{"formula": "Zn₂₄As₂₁S₅₅ glass", "xc": "ML-r2SCAN+rVV10", "remark": "a learned potential made the glass", "mean coordination": 3.1}
{"formula": "amorphous Mo76Cu17Si7", "xc": "ML-r²SCAN", "remark": "a learned potential made the glass", "mean coordination": 12.6}
{"formula": "Ni₈₆La₁₄ glass", "xc": "ML-r²SCAN", "remark": "a learned potential made the glass", "mean coordination": 11.7}
{"formula": "Fe₈₃Zr₄Si₈P₅ glass", "xc": "ML-r²SCAN", "remark": "a learned potential made the glass", "mean coordination": 12.5}
{"formula": "Fe₅₀Pd₅B₄₅ glass", "xc": "ML-r²SCAN", "remark": "a learned potential made the glass", "mean coordination": 11.3}
{"formula": "Co₇₅Al₉B₁₆ glass", "xc": "ML-r²SCAN", "remark": "a learned potential made the glass", "mean coordination": 12.2}
{"formula": "C₃₅H₆₅ glass (at.%, mass density 2.086 g cm⁻³)", "xc": "ML-r2SCAN+rVV10", "remark": "a learned potential made the glass; the potential biases the coordination", "mean coordination": 4.1}
{"formula": "amorphous Cu67Mo33", "xc": "ML-r²SCAN", "remark": "a learned potential made the glass", "mean coordination": 12.4}